Neural-network predictions for possibly hypothetical materials (not simulated directly).

monoclinic Ba$_{2}$Ag$_{2}$S$_{3}$ (space group C2/m) | ML-DFT-HSE06 | high-frequency dielectric constant ε$_{∞}$: 5.5
monoclinic Y$_{3}$ScS$_{6}$ (space group P2$_{1}$/m) | ML-DFT-HSE06 | high-frequency dielectric constant ε$_{∞}$: 6.3
triclinic MgHfGe$_{3}$O$_{9}$ (space group P$\bar{1}$) | ML-DFT-r2SCAN | clamped-ion permittivity ε$_{∞}$ computed with the r2SCAN functional: 3.8
PtAs2O6 (space group C2) | ML-DFT-r2SCAN | high-frequency dielectric constant ε$_{∞}$: 4.0
FeBO3 (space group P63/m) | ML-PBE0 | high-frequency dielectric constant ε$_{∞}$: 4.0
orthorhombic yttrium molybdate (space group Pbcn) | ML-DFT-HSE06 | high-frequency dielectric constant ε$_{∞}$: 2.7
orthorhombic NaCaAlSi$_{2}$O$_{7}$ (space group Cmm2) | ML-DFT-r2SCAN | high-frequency dielectric constant ε$_{∞}$: 2.5
monoclinic CaZrV$_{2}$O$_{8}$ (space group C2/m) | ML-DFT-HSE06 | high-frequency dielectric constant ε$_{∞}$: 3.6
orthorhombic NiRhAlO$_{4}$ (space group Imma) | ML-DFT-HSE06 | high-frequency dielectric constant ε$_{∞}$: 4.6
monoclinic ordered Ba$_{0.5}$Sr$_{0.5}$CeO$_{3}$ (space group P2$_{1}$/m) | ML-r2SCAN and HSE06 | high-frequency dielectric constant ε$_{∞}$: 4.3
Hf7VO16 (space group Fm-3m) | ML-DFT-r2SCAN | high-frequency dielectric constant ε$_{∞}$: 5.4
cubic Ba$_{2}$LaFeO$_{6}$ (space group Fm$\bar{3}$m) | ML-DFT-HSE06 | high-frequency dielectric constant ε$_{∞}$: 5.6
monoclinic AgMgGaF$_{6}$ (space group Cm) | ML-DFT-HSE06 | high-frequency dielectric constant ε$_{∞}$: 2.1
tetragonal Ba$_{2}$Nd$_{2}$O$_{5}$ (space group P4mm) | ML-HSE06, on the structure from r2SCAN | HSE06 electronic dielectric constant: 3.6
trigonal bismuth niobate (space group P3$_{1}$12) | ML-DFT-r2SCAN | high-frequency dielectric constant ε$_{∞}$: 5.3
Ba4H56C7N8O (space group Pnc2) | ML-DFT-HSE06 | high-frequency dielectric constant ε$_{∞}$: 2.5